Estimates only: a machine-learned model predicted what each named method would give, and no value below is a calculation or measurement. Some random noise has been added.

If you need the segregation energy per atom (most stable interface position minus a position inside the semiconductor) for Ge substituting for Si at the junction of Cd and Si(111) (remark: an idealized interface), estimated r2SCAN gives -0.1 eV.
Turning to the W(110)-on-Pd2Si(0001) (Fe2P structure) interface carrying 1.4 atoms of Si per square nanometre (remark: this method has passed no lab check, and failed one on pairs that react), the estimated r2SCAN+rVV10 film-substrate work of separation (including relaxation, with the impurity remaining on the surface where it is more stable) amounts to 4.0 J/m².
System: interstitial vanadium at the boundary between Si(001) and a film of CuAl (relaxed from COD 9017528) (remark: an idealized interface); functional: estimated r2SCAN; interface segregation energy: about -1.9 eV.
What does estimated r2SCAN give for the segregation energy (final minus initial energy as the dopant leaves the semiconductor interior for the best interface site) of one W atom in an interstitial position placed at the amorphous AlLaO3-on-Ge(001) interface (remark: an idealized interface; a learned potential made the glass)? about -1.6 eV.
The estimated HSE06 prediction for the binding energy (separated minus paired, all defects neutral) of one Nb atom in place of a host Ga atom adjacent to interstitial Ru in zinc-blende GaSb is 1.76 eV.
The entry for an extra Mo atom between lattice sites attached to a monovacancy with one Be substituted in its first shell in silicon (remark: all defects neutral) records the estimated HSE06 stepwise interstitial binding energy as 3.0 eV.
If you need the neutral binding energy (referenced to the two isolated neutral defects, positive if pairing is favoured) for the nearest-neighbour configuration of an interstitial W atom and one Fe atom in place of a host Zn atom in zinc-blende ZnTe, estimated HSE06 gives 2.4 eV.
Going by estimated HSE06, the neutral-pair binding energy for an interstitial Fe atom and Na on the Si sublattice side by side in zircon, ZrSiO4 should be about 7.6 eV.
The estimated r2SCAN data give the energy of segregation (dopant at the optimal interface site minus dopant in the semiconductor) for the Nb3Ge/Si(001) interface with the W_i defect (remark: an idealized interface) as -2.7 eV.
